Task: estimate the ML-r²SCANh result for Zn2GaPI4 [I-4, No. 82].
Answer: predicted Eg (direct) 2.94 eV

Task: estimate the ML-DFT-r2SCAN result for SrAl2P2 (strontium aluminum phosphide) [P63/mmc, No. 194].
Answer: predicted Eg (direct) 1.54 eV

Q: What does ML-r²SCAN+rVV10 give for OsMo3O2S6 [P3m1, No. 156]?
A: The predicted Eg (direct) is 0.89 eV.

Q: What does ML-DFT-HSE06 give for K3GdI3Cl3 [P1, No. 1]?
A: The predicted Eg (direct) is 4.51 eV.

Task: estimate the ML-r²SCAN+rVV10 result for Gd3H3Ir2S10 [P21/m].
Answer: predicted Eg (direct) 1.40 eV

Task: estimate the ML-r²SCAN+rVV10 result for Ta6Mo2WO21 (tantalum molybdenum tungsten oxide) [P21, No. 4].
Answer: predicted Eg (direct) 0.86 eV

Q: What does ML-HSE06+D3 give for ScBi3Te6 (scandium bismuth telluride) [R3m, No. 160]?
A: The predicted Eg (direct) is 1.08 eV.

Q: What does ML-r²SCAN+rVV10 give for CuGaTe4Cl4 [P21/c, No. 14]?
A: The predicted Eg (direct) is 1.08 eV.

Task: estimate the ML-r²SCAN+rVV10 result for ordered Sn0.25Ge0.75S [Pmn21, No. 31].
Answer: predicted Eg (direct) 1.49 eV

Task: estimate the ML-DFT-HSE06 result for Rb9Li6TaTe2O16 [P2/m, No. 10].
Answer: predicted Eg (direct) 4.08 eV

Task: estimate the ML-r²SCAN+U result for LiHgGaF6 (lithium mercury gallium fluoride) [P42nm, No. 102].
Answer: predicted Eg (direct) 3.41 eV

Task: estimate the ML-r²SCAN+rVV10 result for ReCS4N3H6 [P-1, No. 2].
Answer: predicted Eg (direct) 1.96 eV

Q: What does ML-DFT-r2SCAN give for Mg2H2Te [I4/mmm]?
A: The predicted Eg (direct) is 2.73 eV.

Task: estimate the ML-DFT-r2SCAN result for La2MnS4 (lanthanum manganese sulfide) [Fd-3m, No. 227].
Answer: predicted Eg (direct) 1.99 eV

Q: What does ML-DFT-HSE06 give for Sr6BiSb2P [P-1, No. 2]?
A: The predicted Eg (direct) is 1.23 eV.

Q: What does ML-DFT-r2SCAN give for Sr2CaIrO6 (strontium calcium iridium oxide) [Fm-3m, No. 225]?
A: The predicted Eg (direct) is 0.67 eV.

Q: What does ML-DFT-r2SCAN give for SrTiF6 [R-3]?
A: The predicted Eg (direct) is 5.65 eV.

Q: What does ML-DFT-HSE06 give for CuGa2O2(NbO4) [C2/c, No. 15]?
A: The predicted Eg (direct) is 2.60 eV.

Task: estimate the ML-r²SCAN+rVV10 result for C36H30Cl4Te2P2Hf [P-1, No. 2].
Answer: predicted Eg (direct) 2.59 eV

Q: What does ML-DFT-HSE06 give for KTlSeO4 [Cmcm, No. 63]?
A: The predicted Eg (direct) is 4.83 eV.

Task: estimate the ML-r²SCAN+U result for ZnFeCoBi26O44 [P21/c, No. 14].
Answer: predicted Eg (direct) 1.48 eV

Q: What does ML-DFT-HSE06 give for YSe2 (yttrium selenide) [Pm, No. 6]?
A: The predicted Eg (direct) is 1.29 eV.

Task: estimate the ML-GW (G0W0@r²SCAN) result for ZnAl2SiAs4 [I-42m].
Answer: predicted Eg (direct) 2.27 eV

Task: estimate the ML-r²SCAN+rVV10 result for BaNi2SbO6 [R3, No. 146].
Answer: predicted Eg (direct) 0.59 eV

Task: estimate the ML-GW (G0W0@r²SCAN) result for double perovskite Ca3WO6.
Answer: predicted Eg (direct) 5.38 eV

Task: estimate the ML-DFT-HSE06 result for Sn3TiO5 [P21].
Answer: predicted Eg (direct) 2.58 eV

Q: What does ML-DFT-HSE06 give for NaLuMo2O8 (sodium lutetium molybdenum oxide) [I-4, No. 82]?
A: The predicted Eg (direct) is 4.60 eV.

Task: estimate the ML-DFT-r2SCAN result for Sr10Ca5Ge6Sb18 [P-43n].
Answer: predicted Eg (direct) 0.58 eV

Task: estimate the ML-DFT-HSE06 result for Fr2CaAt2F2 [I4/mmm].
Answer: predicted Eg (direct) 4.06 eV

Task: estimate the ML-DFT-r2SCAN result for Ca2Cu2Si3TeSe9 [P1, No. 1].
Answer: predicted Eg (direct) 1.19 eV

Task: estimate the ML-DFT-HSE06 result for Sr4IrN6(N2) [Pmn21, No. 31].
Answer: predicted Eg (direct) 0.98 eV

Task: estimate the ML-DFT-r2SCAN result for CaAl2P2 (calcium aluminum phosphide) [P21/c, No. 14].
Answer: predicted Eg (direct) 1.62 eV